Estimates, from a fitted model

# ML-estimated in-plane lattice constant [Å]; ML-estimated linear coefficient of thermal expansion [10⁻⁶ K⁻¹]; ML-estimated thermal conductivity [W/m·K]
Cs2KAlF6 (Fm-3m) = 9.09, 28.9, 1.13
YTi6Sn4.72Ge1.28 (P6/mmm, hexagonal) = 6.201, 11.6, 4.72